At the ML-r2SCAN+rVV10 level, Cs$_{6}$Hg$_{3}$I$_{2}$BrCl$_{6}$F$_{3}$ (I4mm, tetragonal) shows a hole eff. mass of 1.73 m₀. At the ML-r2SCAN level, the (111) BaGeB$_{2}$S$_{6}$ surface (P1, triclinic) shows an E$_{surf}$ of 0.42 J m-2. At the ML-r2SCAN+rVV10 with HSE06 band edges level, monolayer MoSe2 on TiN(100) (remark: this method failed a lab check) shows an E$_{c}$ − E$_{F}$ at the interface of 0.21 eV. According to ML-r2SCAN+rVV10, amorphous Hf44Ti29W27 oxide (remark: a learned potential made the glass) has a density ρ of 6.76 g/cm^3. According to ML-r2SCAN, BaPt$_{3}$Tl$_{2}$ (P6/mmm, hexagonal) has a shear modulus of elasticity of 42.6 GPa. According to ML-r2SCAN+rVV10, the HfTiTe$_{4}$ homobilayer (remark: this method failed a lab check) has an ideal work of separation of 0.338 J m-2. At the ML-r2SCAN level, a crystalline CdRh gate on amorphous HfO$_{2}$, interfacial oxygen 4.5 nm⁻² (remark: a learned potential made the glass; this method failed a lab check) shows an EWF of 5.42 eV. According to ML-r2SCAN+rVV10, non-crystalline (Al$_{2}$O$_{3}$)$_{0.93}$(Nb$_{2}$O$_{5}$)$_{0.07}$ (remark: a learned potential made the glass) has a Young's modulus E of 159 GPa.